Values estimated by a neural network:

Formula  Symmetry  System  Theory  Remark  Result
MgCdZnS3  Cc  As on S's site  an ML model of the study of a defect (r2SCAN+rVV10, against HSE06's band edges)  further charges may be stable  defect formation energy at mid-gap under the most favorable growth conditions 1.30 eV
RaNbSbO6  Pbam  W on Nb's site, in the growth that favours it most  ML-r2SCAN with HSE06 band edges  further charges may be stable  defect formation energy E^f for a mid-gap Fermi level -0.89 eV
CsRb2LuAs2  C2/c  interstitial Lu, in the growth that favours it most  ML-r2SCAN+rVV10 with HSE06 band edges  further charges may be stable  defect formation energy E^f for a mid-gap Fermi level 2.11 eV
MgS2Zn  Cm  V_Mg center, optimal growth conditions for forming the defect  ML-r2SCAN+rVV10 with HSE06 band edges  further charges may be stable  defect formation energy E^f for a mid-gap Fermi level 1.64 eV
Ga2SeSi  I-42d  Te_Se center, optimal growth conditions for forming the defect  ML-r2SCAN with HSE06 band edges  further charges may be stable  defect formation energy E^f for a mid-gap Fermi level 0.14 eV
ZnSc2O4  Fd-3m  O vacancy, in the growth that favours it most  ML-r2SCAN with HSE06 band edges  further charges may be stable  defect formation energy E^f for a mid-gap Fermi level 1.47 eV
BeGe2HgP4  I-4  Tm_Hg center, optimal growth conditions for forming the defect  ML-r2SCAN with HSE06 band edges  further charges may be stable  defect formation energy E^f for a mid-gap Fermi level 2.22 eV
SrZnAsH  P4/nmm  Zn on Sr's site, in the growth that favours it most  ML-r2SCAN with HSE06 band edges  further charges may be stable  defect formation energy E^f for a mid-gap Fermi level 2.32 eV
Sr2GaNbO6  I4/m  N on O's site, in the growth that favours it most  ML-r2SCAN with HSE06 band edges  further charges may be stable  defect formation energy E^f for a mid-gap Fermi level 1.68 eV
LiPSc2Se2  P-3m1  V_P center, optimal growth conditions for forming the defect  ML-r2SCAN with HSE06 band edges  further charges may be stable  defect formation energy E^f for a mid-gap Fermi level 0.23 eV
N  R-3m  Se_N center  an ML model of the study of a defect (r2SCAN+rVV10, against HSE06's band edges)  further charges may be stable  defect formation energy at mid-gap under the most favorable growth conditions 3.12 eV
CaHNaO4Si  P21  Li_Ca center, optimal growth conditions for forming the defect  ML-r2SCAN with HSE06 band edges  further charges may be stable  defect formation energy E^f for a mid-gap Fermi level 0.46 eV
P2Zn  P21/c  Li_i center  an ML model of the study of a defect (r2SCAN, against HSE06's band edges)  further charges may be stable  defect formation energy at mid-gap under the most favorable growth conditions 0.66 eV
O12PbSn5Ti  P42/mbc  O_Sn center, optimal growth conditions for forming the defect  ML-r2SCAN with HSE06 band edges  further charges may be stable  defect formation energy E^f for a mid-gap Fermi level 3.78 eV
S5Sr2Y2  C2/m  H_i center  an ML model of the study of a defect (r2SCAN, against HSE06's band edges)  further charges may be stable  defect formation energy at mid-gap under the most favorable growth conditions 1.22 eV
AlS2Tl  C2/c  Al_S center, optimal growth conditions for forming the defect  ML-r2SCAN+rVV10 with HSE06 band edges  further charges may be stable  defect formation energy E^f for a mid-gap Fermi level 3.83 eV
In5SiSb3Te  P1  interstitial H  an ML model of the study of a defect (r2SCAN+rVV10, against HSE06's band edges)  further charges may be stable  defect formation energy at mid-gap under the most favorable growth conditions 1.33 eV
Nd2O9Ti3  Cm  V_O center, optimal growth conditions for forming the defect  ML-r2SCAN with HSE06 band edges  further charges may be stable  defect formation energy E^f for a mid-gap Fermi level -2.65 eV
Al2Cd2Se5  P-3m1  Pa_Cd center, optimal growth conditions for forming the defect  ML-r2SCAN+rVV10 with HSE06 band edges  further charges may be stable  defect formation energy E^f for a mid-gap Fermi level 0.31 eV
AuLaP2Zn  Cm  V_Zn center, optimal growth conditions for forming the defect  ML-r2SCAN+rVV10 with HSE06 band edges  further charges may be stable  defect formation energy E^f for a mid-gap Fermi level 0.53 eV
CeTh4O10  R-3m  interstitial H, in the growth that favours it most  ML-r2SCAN with HSE06 band edges  further charges may be stable  defect formation energy E^f for a mid-gap Fermi level 0.50 eV
B4Bi2HfO11  Pm  Mg_B center, optimal growth conditions for forming the defect  ML-r2SCAN with HSE06 band edges  further charges may be stable  defect formation energy E^f for a mid-gap Fermi level 0.60 eV
CaP2  I4122  Ge_P center, optimal growth conditions for forming the defect  ML-r2SCAN+rVV10 with HSE06 band edges  further charges may be stable  defect formation energy E^f for a mid-gap Fermi level 1.13 eV
Y3InO6  R-3  interstitial Au  an ML model of the study of a defect (r2SCAN, against HSE06's band edges)  further charges may be stable  defect formation energy at mid-gap under the most favorable growth conditions 3.88 eV